Surrogate-model predictions

hexagonal Ru (10-10)/tetragonal Mn2Au (001) junction
functional: ML-r²SCAN+rVV10
work of separation: 4.29 J m-2

Pm-3m FeRh(100) on P63/mmc Ti2AlN(0001)
functional: ML-r²SCAN+rVV10
work of separation: 4.35 J m-2

Sc (0001)/N-ended TaN (11−21) (ε-TaN structure)
functional: ML-r²SCAN+rVV10
remark: this method has passed no lab check, and failed one on pairs that react
work of separation: 4.47 J m-2

hexagonal NiSb (0001)/m-LaVO4 (010) junction
functional: ML-r²SCAN+rVV10
remark: this method failed a lab check: work of separation
work of separation: 1.23 J m-2

P6322 Ni3N(10-11) on P63/mmc Zn(0001)
functional: ML-r²SCAN+rVV10
work of separation: 3.65 J m-2

tetragonal Zr3Te (100)/trigonal MgBe2N2 (10-11) junction
functional: ML-r²SCAN+rVV10
remark: this method failed a lab check: work of separation
work of separation: 1.16 J m-2

R-3m Ti5Al2C3(0001) on P63/mmc Co(0001)
functional: ML-r²SCAN+rVV10
work of separation: 5.09 J m-2

Fd-3m ZrMo2(100) on P42/mnm MoO2(001)
functional: ML-r²SCAN+rVV10
work of separation: 3.91 J m-2

face-centered cubic Au (100)/tetragonal Pb2ZrTiO6 (100) [perovskite (110)] junction
functional: ML-r²SCAN+rVV10
remark: this method failed a lab check: work of separation
work of separation: 0.94 J m-2

orthorhombic ScSi (001)/orthorhombic Nb2C (100) junction
functional: ML-r²SCAN+rVV10
work of separation: 3.35 J m-2

hexagonal Zr (0001)/α-CaF2 (111) junction
functional: ML-r²SCAN+rVV10
remark: this method failed a lab check: work of separation
work of separation: 0.67 J m-2

α-Ti3SiC2 (0001)/trigonal Li2CeP2 (0001) junction
functional: ML-r²SCAN+rVV10
remark: this method failed a lab check: work of separation
work of separation: 2.4 J m-2

Fd-3m HfMo2(110) on Pnma Pd3B(010)
functional: ML-r²SCAN+rVV10
work of separation: 4.21 J m-2

Co (0001)/LiTaO3 (10−10) (lithium niobate structure)
functional: ML-r²SCAN+rVV10
remark: this method failed a lab check: a work of adhesion's change between two substrates
work of separation: 1.38 J m-2

face-centered cubic Pt (100)/Co2Si-type Ni2Ge (001) junction
functional: ML-r²SCAN+rVV10
work of separation: 4.13 J m-2

tetragonal ZrSiS (001)/cubic GaN (100) junction
functional: ML-r²SCAN+rVV10
remark: this method failed a lab check: work of separation
work of separation: 1.42 J m-2

monoclinic ScTaO4 (110)/orthorhombic ScAlO3 (100) junction
functional: ML-r²SCAN+rVV10
work of separation: 1.91 J m-2

Fm-3m Na2Se(111) on Fd-3m CoAl2O4(100)
functional: ML-r²SCAN+rVV10
work of separation: 0.92 J m-2

P63/mmc AgCoO2(0001) on C2/c Nb2O5(100)
functional: ML-r²SCAN+rVV10
work of separation: 1.26 J m-2

tetragonal Nb5Se4 (100)/hexagonal Mg (10-10) junction
functional: ML-r²SCAN+rVV10
work of separation: 0.63 J m-2

tetragonal TiAl (110)/cubic Co2MnSi (110) junction
functional: ML-r²SCAN+rVV10
work of separation: 3.85 J m-2

Fm-3m Pd(110) on Fm-3m Ba2MgWO6(110)
functional: ML-r²SCAN+rVV10
remark: this method failed a lab check: work of separation
work of separation: 1.37 J m-2

Pm-3m ZrRu(110) on P6/mmm LaZn5(11-21)
functional: ML-r²SCAN+rVV10
work of separation: 2.99 J m-2

cubic LaSe (100)/hexagonal Hf (10-10) junction
functional: ML-r²SCAN+rVV10
work of separation: 1.8 J m-2